Machine-learning estimates, not calculations

hexagonal Er (0001) grown on hexagonal ZnO (10-10) by ML-r²SCAN+rVV10 (remark: this method failed a lab check: work of separation) => W_sep 3 J m⁻²
La (001)/C-ended W2C (110) (ζ-Fe2N structure) by ML-r²SCAN+rVV10 (remark: this method has passed no lab check, and failed one on pairs that react) => W_sep 3.2 J m⁻²
orthorhombic NiB (010) grown on orthorhombic Nb2C (201) by ML-r²SCAN+rVV10 => W_sep 4.1 J m⁻²
cubic ScB12 (111) grown on cubic LaN (100) by ML-r²SCAN+rVV10 (remark: this method failed a lab check: work of separation) => W_sep 2.5 J m⁻²
monoclinic BiO2 (111) grown on trigonal HfSe2 (0001) by ML-r²SCAN+rVV10 => W_sep 0.3 J m⁻²
R-3m CaCN2(01-12) on I4/mmm Ba4As2O(101) by ML-r²SCAN+rVV10 => W_sep 0.5 J m⁻²
tetragonal TiAl3 (101) grown on tetragonal AgGaTe2 (110) by ML-r²SCAN+rVV10 (remark: this method failed a lab check: work of separation) => W_sep 1.9 J m⁻²
orthorhombic ScGe (010) grown on hexagonal NdGa2 (10-11) by ML-r²SCAN+rVV10 => W_sep 1.9 J m⁻²
cubic CoSi2 (111) grown on rhombohedral RbDyO2 (10-11) by ML-r²SCAN+rVV10 (remark: this method failed a lab check: work of separation) => W_sep 0.6 J m⁻²
hexagonal YSi2 (10-10) grown on cubic LiI (100) by ML-r²SCAN+rVV10 (remark: this method failed a lab check: work of separation) => W_sep 0.3 J m⁻²
Sb (0001)/B2O3 (01−11) (trigonal boria structure) by ML-r²SCAN+rVV10 (remark: this method failed a lab check: a work of adhesion's change between two substrates) => W_sep 0.2 J m⁻²
hexagonal WB2 (0001) grown on rhombohedral RbHoS2 (0001) by ML-r²SCAN+rVV10 (remark: this method failed a lab check: work of separation) => W_sep 0.5 J m⁻²
trigonal Co2AlSi2 (01-11) grown on tetragonal CuGaSe2 (110) by ML-r²SCAN+rVV10 (remark: this method failed a lab check: work of separation) => W_sep 1.1 J m⁻²
Sb(0001) on NbSi2(0001) (C40 structure) by ML-r²SCAN+rVV10 (remark: this method has passed no lab check, and failed one on pairs that react) => W_sep 1.2 J m⁻²
monoclinic HfSe3 (001) grown on cubic Mg2Si (111) by ML-r²SCAN+rVV10 => W_sep 0.8 J m⁻²
cubic Pt (110) grown on trigonal Co2AlSi2 (11-20) by ML-r²SCAN+rVV10 => W_sep 4.5 J m⁻²
orthorhombic Cu3Al (021) grown on orthorhombic Ag3Sn (100) by ML-r²SCAN+rVV10 => W_sep 2.2 J m⁻²
orthorhombic Fe3C (010) grown on trigonal Ti6O (0001) by ML-r²SCAN+rVV10 => W_sep 4.7 J m⁻²
cubic GaAs (110) grown on orthorhombic SrN6 (113) by ML-r²SCAN+rVV10 => W_sep 0.3 J m⁻²
cubic Pt (100) grown on orthorhombic FeSe2 (101) by ML-r²SCAN+rVV10 (remark: this method failed a lab check: work of separation) => W_sep 2.3 J m⁻²
tetragonal Ni3P (110) grown on hexagonal Sm (0001) by ML-r²SCAN+rVV10 => W_sep 3.2 J m⁻²
cubic InAs (110) grown on orthorhombic BaSiO3 (001) by ML-r²SCAN+rVV10 => W_sep 0.4 J m⁻²
cubic Cr (111) grown on cubic TbHg (110) by ML-r²SCAN+rVV10 => W_sep 2.9 J m⁻²
cubic Cs2GeF6 (110) grown on orthorhombic In4Te3 (010) by ML-r²SCAN+rVV10 => W_sep 0.2 J m⁻²